Surrogate-model predictions

## Cmcm Ta3N5(110) on Pm-3m Sr3BiN(100)
estimated r²SCAN+rVV10 results
work of separation W_sep: 2 J/m2

## P21/m ZrTe3(001) on Fm-3m Cu(110)
estimated r²SCAN+rVV10 results
work of separation W_sep: 1.3 J/m2

## RbLuSe₂ (101̄4) on a TlAgTe (101) substrate
estimated r²SCAN+rVV10 results
work of separation W_sep: 0.5 J/m2

## TaSb₂ (001) on a Ti₅Se₄ (110) substrate
estimated r²SCAN+rVV10 results
work of separation W_sep: 1.7 J/m2

## Fd-3m Ti2C(100) on Fm-3m MgO(100)
estimated r²SCAN+rVV10 results
remark: this method failed a lab check: work of separation
work of separation W_sep: 2.4 J/m2

## TaGe₂ (0001) on a Cu (100) substrate
estimated r²SCAN+rVV10 results
work of separation W_sep: 3.2 J/m2

## YAg (111) on a PtSn₂ (110) substrate
estimated r²SCAN+rVV10 results
work of separation W_sep: 2.2 J/m2

## Ir₂P (111) on a HoRh (100) substrate
estimated r²SCAN+rVV10 results
work of separation W_sep: 4.3 J/m2

## LiPd (0001) on a TaIr₃ (111) substrate
estimated r²SCAN+rVV10 results
work of separation W_sep: 3.9 J/m2

## TiAl (101) on a LiCl (100) substrate
estimated r²SCAN+rVV10 results
remark: this method failed a lab check: work of separation
work of separation W_sep: 0.4 J/m2

## Nb₃Si (100) on a TiAl₃ (112) substrate
estimated r²SCAN+rVV10 results
work of separation W_sep: 3.5 J/m2

## tetragonal BaTiO₃ (110) on a Bi₂TeO₅ (100) substrate
estimated r²SCAN+rVV10 results
work of separation W_sep: 0.5 J/m2

## Ta₄AlC₃ (0001) on a MgPdF₆ (011̄2) substrate
estimated r²SCAN+rVV10 results
remark: this method failed a lab check: work of separation
work of separation W_sep: 5 J/m2

## TiC (100) on a CaSe (100) substrate
estimated r²SCAN+rVV10 results
remark: this method failed a lab check: work of separation
work of separation W_sep: 0.6 J/m2

## ZrC (100) on a LaPd₃ (110) substrate
estimated r²SCAN+rVV10 results
work of separation W_sep: 2.6 J/m2

## Mo (111) on a Nb₂GaC (0001) substrate
estimated r²SCAN+rVV10 results
work of separation W_sep: 4.4 J/m2

## CaS (100) on a hexagonal MoS₂ (0001) substrate
estimated r²SCAN+rVV10 results
work of separation W_sep: 0.3 J/m2

## WSi₂ (110) on a MgAg (100) substrate
estimated r²SCAN+rVV10 results
work of separation W_sep: 2.4 J/m2

## ScAs (100) on an IrGe (001) substrate
estimated r²SCAN+rVV10 results
work of separation W_sep: 1.5 J/m2

## Na (110) on a RuAl (110) substrate
estimated r²SCAN+rVV10 results
work of separation W_sep: 1.5 J/m2

## ZrC (100) on a HfMo₂ (100) substrate
estimated r²SCAN+rVV10 results
work of separation W_sep: 3.6 J/m2

## LaZn₅ (0001) on a Cu₂SnTe₃ (121) substrate
estimated r²SCAN+rVV10 results
work of separation W_sep: 1.7 J/m2

## Bi (0001) on a Nb₂B₃ (010) substrate
estimated r²SCAN+rVV10 results
work of separation W_sep: 1.6 J/m2

## Mo₃B₂ (110) on a MgO (100) substrate
estimated r²SCAN+rVV10 results
remark: this method failed a lab check: work of separation
work of separation W_sep: 1.3 J/m2